crystal  space group  system  functional  remark  result
Ti3NbAl10Ir10  Pmmm  -  ML-r²SCAN  -  bulk elastic modulus 225 GPa
monoclinic MgPd5Rh2 intermetallic  Cm, #8  -  ML-r²SCAN  -  ωp 3.93 eV
RuH  Fm-3m  (110) surface  ML-r²SCAN  -  E_vac − EF 4.69 eV
tetragonal LaSb3P  P4/nmm, #129  -  ML-PBEsol + SOC  -  ρ(300 K) 30.2 μΩ-cm
monoclinic Bi2FeTiO6 (bismuth iron titanium oxide)  Pm, #6  Ag at an interstitial site (Ag(i))  an ML model of the study of a defect (r²SCAN, against HSE06's band edges)  further charges may be stable  defect formation energy at mid-gap under the most favorable growth conditions 2.36 eV
orthorhombic OsSi2 (osmium silicide)  Pnnm, #58  (031) face  ML-r²SCAN+rVV10  -  surface energy 2.27 J/m^2
ML PtSe2/Zn(10-10) interface  -  -  ML-r²SCAN+rVV10  -  unrelaxed work of adhesion 0.50 J/m^2
orthorhombic LiGeB  Pnma, #62  -  ML-r²SCAN  -  ΔEf -0.04 eV atom⁻¹
Zn3Sb2P4  R-3m  -  ML-HSE  -  estimated Eg 0.00 eV
TixZr1−xO2 (x = 0.6)/InGaP2 insulator-semiconductor interface  -  -  ML-r²SCAN with hybrid band edges  a learned potential made the glass; this method failed a lab check  conduction band offset (CBO, Ti0.6Zr0.4O2 minus InGaP2) 0.81 eV
triclinic K3CrFe3HS8  P-1, #2  -  ML-GW (G0W0 from r²SCAN)  -  estimated Eg 1.84 eV
monoclinic Na9ZnGaH18Rh4  P2_1/c, #14  -  ML-r²SCAN+rVV10  -  estimated Eg 0.92 eV
rhombohedral Bi2AlCrO6 (bismuth aluminum chromium oxide)  R3, #146  -  ML-r²SCAN+U  -  ΔEf -2.11 eV atom⁻¹
2H β-CuSCN  -  H at an interstitial site (H(i))  ML-r²SCAN with HSE06 band edges  further charges may be stable  acceptor ionization energy (0/-) 1.10 eV
ML α-In2Se3 (octahedral In down)/Ir(111) interface  -  -  ML-r²SCAN+rVV10 with HSE06 band edges  this method failed a lab check  n-type SBH -0.28 eV
monoclinic Na2ScTiAs3 (sodium scandium titanium arsenide)  P2_1/m, #11  neutral As monovacancy (V(As)), As-rich growth conditions  ML-r²SCAN  -  formation energy 2.82 eV
MgTa2Y3  P63/mcm  -  ML-r²SCAN  -  bulk elastic modulus 64 GPa
(C4H6O4)(CH4ON2)  P-1  (10-1) surface  ML-r²SCAN  -  E_vac − E_VBM 6.04 eV
triclinic ZrScAu2SnMn  P-1, #2  (100) face  ML-GGA-PBEsol  -  E_vac − EF 3.86 eV
monoclinic SrSn3I8 (strontium tin iodide)  Cm, #8  -  ML-r²SCAN+rVV10  without LO-TO splitting  top zone-centre optical mode 144 cm⁻¹
cubic ScS(100)/tetragonal BaTiO3(110) interface, lattice match 2  -  -  ML-r²SCAN+rVV10  this method failed a lab check  work of separation (WoS) 1.38 J/m^2
amorphous Si83Ti17 oxynitride with 10% N  -  -  an ML model of a learned potential  -  density ρ 2.44 g/cm^3
cubic TiNiTe (titanium nickel telluride)  F-43m, #216  -  ML-r²SCAN, quasi-harmonic to first order  -  direction-averaged linear expansion coefficient αL(300 K) computed with the r2SCAN functional 11.0 ppm/°C
Rb6W2O9  I4/m  -  ML-r²SCAN  -  estimated Eg 3.27 eV